ScTi2In4 [I4/mmm, no. 139]
functional: ML-r²SCAN
isochoric specific heat capacity (298 K): 0.277 J g⁻¹ K⁻¹

KBiF4 [I41/a, no. 88]
functional: ML-r²SCAN
isochoric specific heat capacity (298 K): 0.425 J g⁻¹ K⁻¹

YAl2Ga2 [P-3m1]
functional: ML-r²SCAN
isochoric specific heat capacity (298 K): 0.410 J g⁻¹ K⁻¹

Ba2Co(BO3)2 [P-43n, no. 218]
functional: ML-r2SCAN+U
isochoric specific heat capacity (298 K): 0.424 J g⁻¹ K⁻¹

Ni9MoO25 [C2]
functional: ML-r2SCAN+U
isochoric specific heat capacity (298 K): 0.611 J g⁻¹ K⁻¹

PdIF [P-1]
functional: ML-r2SCAN+rVV10
isochoric specific heat capacity (298 K): 0.272 J g⁻¹ K⁻¹

Tl3Se2SI2F [P4/nmm, no. 129]
functional: ML-r²SCAN
isochoric specific heat capacity (298 K): 0.200 J g⁻¹ K⁻¹

NaZn2MnSe4 [C2/m, no. 12]
functional: ML-r²SCAN
isochoric specific heat capacity (298 K): 0.366 J g⁻¹ K⁻¹